# Machine-learning estimates for real and hypothetical materials (not simulated directly)

cubic EuCu3Mg4O12(301) slab (Im-3, cubic) | ML-DFT-r2SCAN | surface energy 1.3 J/m2
Ti3SnN2 (P63/mmc), (0001) surface | ML-DFT-r2SCAN | surface energy 1.5 J/m2
Sc2TiS5 (Cmcm), (110) surface | ML-r2SCAN+rVV10 | surface energy 0.5 J/m2
trigonal Ga2Mo4O9(0001) slab (P-3, trigonal) | ML-r2SCAN+rVV10 | surface energy 1.4 J/m2